Every entry in this file is a machine-learned estimate of what the listed functional would return, not a calculated or measured result. Some random noise has been added.

What does ML-predicted HSE06 give for the pairing energy (isolated neutral defects minus neutral pair, positive if bound) of a defect pair in rhombohedral LaAlO3 with an interstitial F atom next to Br on the O sublattice? 3.65 eV.
The ML-predicted HSE06 data give the defect-pair binding energy (all species neutral, positive for attraction) for Al on the Ge sublattice and an extra Cr atom between lattice sites side by side in SiGe, ordered as zinc blende (the real alloy is random) as 1.6 eV.
ML-predicted r2SCAN predicts the minimum segregation energy (interface minus semiconductor interior, at the most favourable site) for substitutional Al at the interface of SiGe(110) with an overlayer of Ta (remark: an idealized interface) to be -0.6 eV.
Going by ML-predicted HSE06, the neutral-pair binding energy (positive when the pair is more stable than its separate neutral parts) for the first-neighbour pair formed by the Be-on-Te substitution and the Ru-on-Te substitution in monolayer MoTe2 should be about 1.21 eV.
The predicted segregation energy (dopant energy at the best interface site minus that inside the semiconductor) for the Ta interstitial at the junction of Re and Ge(110) (remark: an idealized interface), using ML-predicted r2SCAN, is -3.2 eV.
The predicted relaxed interfacial work of separation for RuAl(110) bonded to orthorhombic perovskite-type LaScO3(001) with an amount of H equivalent to 0.44 ML in between (remark: not checked against measurements), using ML-predicted r2SCAN, is 1.01 J/m2.
The predicted impurity-modified work of separation for molybdenum disilicide-type WSi2(001) coated with In(101), with 4.9 atoms/nm² of S at the boundary (remark: this method has passed no lab check, and failed one on pairs that react), using ML-predicted r2SCAN+rVV10, is about 1.44 J/m2.
According to ML-predicted HSE06, the binding energy (drop in energy from two distant neutral defects to one neutral pair) for the V_O defect adjacent to H occupying one O site in quartz-type GeO2 equals 1.6 eV.
Our ML-predicted HSE06 estimate of the binding energy (drop in energy from two distant neutral defects to one neutral pair) for the vanadium-on-Si substitution as a nearest neighbour of substitutional Sn in silicon is 0.4 eV.
The table lists the ML-predicted HSE06 binding energy (drop in energy from two distant neutral defects to one neutral pair) for the nearest-neighbour pair of a vacancy left by a missing Ge atom and Bi occupying one Ge site in SiGe as 2.4 eV.
For the relaxed work of adhesion of Si-ended La2SiO5(010) (X1 oxyorthosilicate structure) covered first with a sheet density of 9.7e14 S atoms per cm² and then with Nb(110) (remark: not checked against measurements), ML-predicted r2SCAN yields 0.2 J/m².
The short answer is that the ML-predicted r2SCAN interfacial segregation energy for a single Ni interstitial at the interface that SiGe(110) forms with Rh2P (remark: an idealized interface) is -1.7 eV.
Next is the nearest-neighbour pair of the As_Se substitutional defect and a vacancy left by a missing Zn atom in zinc-blende ZnSe, where ML-predicted HSE06 puts the defect-pair binding energy (all species neutral, positive for attraction) at about 0.6 eV.
The ML-predicted r2SCAN prediction for the relaxed separation work of Pt(111) in contact with B-ended ReB2(0001) (rhenium diboride structure) across an interface containing 9.8 atoms/nm² of Mg (remark: not checked against measurements) is 2.2 J/m2.
System: the Nb3Rh (relaxed from COD 1538197)/Si(001) heterointerface hosting the Se-on-Si substitution (remark: an idealized interface); functional: ML-predicted r2SCAN; bulk-to-interface segregation energy: -1.9 eV.
For a system consisting of the first-neighbour pair formed by the Zr-on-Ge substitution and C at a site normally held by Si in SiGe, ordered as zinc blende (the real alloy is random), the ML-predicted HSE06 pair binding energy (neutral charge states, negative if unbound) is 1.45 eV.
The segregation energy (dopant energy at the best interface site minus that inside the semiconductor) for the NbIr (relaxed from COD 2310164)/Si(110) interface with Bi occupying one Si site (remark: an idealized interface), according to ML-predicted r2SCAN, is -1.2 eV.
